Estimates, from a fitted model

For each compound: ML-estimated band gap [eV]; ML-estimated volume per atom [Å³]; ML-estimated enthalpy of formation from the elements [eV/atom]; ML-estimated bulk modulus B [GPa]; ML-estimated Debye temperature [K]
Br2 Fe1 O6: 2.59 14.88 -0.33 28 255
Nb1 O6 Pd1 Te1: 1.84 12.44 -1.66 110 396
La20Nb12Ag4O63: 3.51 13.93 -3.26 130 387
I1 O4 Y3: 4.96 17.61 -3.61 80 338
Ag1 Lu3 O29 P10: 5.05 13.61 -2.70 54 398
B1 C3 Cs1 O8 (R$\bar{3}$): 6.81 14.07 -1.79 24 305
InH$_{5}$CI$_{1.43}$Br$_{1.57}$N$_{2}$: 2.42 18.67 -0.42 11 151
As1 I1 O2 Pb1: 2.69 21.3 -1.12 40 183
Au1 Cu1 S4: 0.94 19.12 -0.12 48 270
Cd$_{0.6}$Mg$_{0.4}$Se: 2.63 27.1 -1.01 51 201
Bi8 K2 Se3: 0.38 33.3 -0.37 29 125
Zn0.9Cd0.1S (F-43m): 3.42 20.3 -1.02 74 324
EuCu$_{2}$Sn$_{0.95}$Ge$_{0.05}$Se$_{4}$: 1.57 24.6 -0.85 46 204
CuIn0.43Ga0.57Se2: 1.31 22.9 -0.55 61 243
K4Al7Cs3O14: 6.20 15.49 -2.91 79 439
Na$_{3}$PdSe$_{0.08}$S$_{3.92}$: 1.61 21.1 -0.88 31 261